Surrogate-model predictions

* I4/mcm Ta₂B(001)/P4/nmm LaSF(101) interface: surrogate r2SCAN+rVV10 (remark: this method failed a lab check: work of separation) W_sep 1.96 J/m^2
* Cmc2₁ Ca₃Ti₂O₇(110)/Pna2₁ CdP₂(100) interface: surrogate r2SCAN+rVV10 W_sep 0.83 J/m^2
* Zn(0001)/MgWO₄(010): surrogate r2SCAN+rVV10 (remark: this method failed a lab check: a work of adhesion's change between two substrates) W_sep 0.36 J/m^2
* Fd-3m LaNi2(111) on Pm-3m Sc3InN(100): surrogate r2SCAN+rVV10 W_sep 2.14 J/m^2